Surrogate-model predictions

estimated r²SCAN+rVV10 run on P4/mmm BaNb4O6(001) on P21/c As2Se3(010) (remark: this method failed a lab check: work of separation) finished: work of separation = 0.72 J m-2
estimated r²SCAN+rVV10 run on P63/mmc TaS2(0001) on Cmcm CaAg(001) finished: work of separation = 2.07 J m-2
estimated r²SCAN+rVV10 run on R-3c Cr2O3(01-12) on R-3 BaSnF6(10-10) finished: work of separation = 0.77 J m-2
estimated r²SCAN+rVV10 run on rhodium (111)–corundum-structured alumina (11−20) interface (remark: this method failed a lab check: a work of adhesion's change between two substrates) finished: work of separation = 1.68 J m-2
estimated r²SCAN+rVV10 run on Heusler Co2MnGe (110) covered by orthorhombic LaRh (010) finished: work of separation = 2.5 J m-2
estimated r²SCAN+rVV10 run on cubic neodymium monoselenide (100) covered by hexagonal Pm (0001) finished: work of separation = 1.47 J m-2
estimated r²SCAN+rVV10 run on P42/mnm RuO2(100) on R-3m TlSbTe2(10-14) (remark: this method failed a lab check: work of separation) finished: work of separation = 1.02 J m-2
estimated r²SCAN+rVV10 run on tetragonal actinium oxychloride (001) covered by cubic tantalum carbide (100) (remark: this method failed a lab check: work of separation) finished: work of separation = 0.41 J m-2